Crystal & Space group & Method & Remark & Result \\
\hline
Ta$_{8}$ReC$_{6}$Se$_{2}$Cl & R3m, No. 160 & ML-r2SCAN meta-GGA & - & E$_{f}$ -0.7 eV/atom \\
melt-quenched amorphous germanium-arsenic-selenium (5 at.% Ge, 34 at.% As and 61 at.% Se) & - & ML-r2SCAN+rVV10 & a learned potential made the glass & Young's modulus of elasticity 15 GPa \\